Estimates, from a fitted model

Bear in mind that PmYO3 has an ML-estimated longitudinal sound velocity of 6.5 km·s⁻¹.